# Machine-learning estimates for real and hypothetical materials

ML-r²SCAN+rVV10 predicts that MnAl4VN8 [Pnma] has an atomisation energy per atom of 5.54 eV per atom.
ML-r2SCAN meta-GGA gives Li2PtGe3 [P63/mmc] an atomisation energy per atom of 3.80 eV per atom.
ML-r2SCAN meta-GGA predicts that Mg4MoO5 [Cm] has an atomisation energy per atom of 5.31 eV per atom.
ML-r²SCAN+rVV10 gives CuAsS3 [Cmc21] an atomisation energy per atom of 3.38 eV per atom.